Q: What does ML-r2SCAN with HSE06 band edges give for Ag vacancy in Ag2ZnGeSe4 (space group I-4) (in the growth that favours it most) (remark: further charges may be stable)?
A: The defect formation energy of the +1 charge state for EF at the valence band edge is 1.26 eV.

Q: What does ML-r²SCAN give for RaSr3Cr2Pb2O12 (space group R3m)?
A: The volume is 13.8 A^3/atom.

Task: estimate the ML-r²SCAN result for La₂OsRhV₂O₂ (space group P4̄m2).
Answer: T_vis of a 10 nm film 26.5 %

Q: What does ML-r²SCAN give for Ra3S2O9 (space group P63/mmc)?
A: The highest polar LO phonon frequency is 1091 cm⁻¹.

Q: What does ML-r2SCAN shifted to the HSE06 gap give for CaMg₂ZnH₈ (space group Pbcn)?
A: The Abbe number is 22.1.

Q: What does ML-r²SCAN give for LiHf3Ta4N8 (space group R-3m)?
A: The ε2^inter(0.75 eV) is 52.

Q: What does ML-r²SCAN give for Tb₄ZnNiN₃ (space group P2/m)?
A: The stiffness matrix element C44 is 63.0 GPa.

Task: estimate the ML-r2SCAN+rVV10 and r2SCAN result for Sr2MgAl2As4 (space group C2/m).
Answer: highest polar LO phonon frequency 399 cm⁻¹